Output of a DFT surrogate for known or invented materials.

crystal; theory; remark; formation energy [eV/atom]
amorphous Si57Al36Y7 oxide; ML-DFT (r2SCAN); a learned potential made the glass; -3.03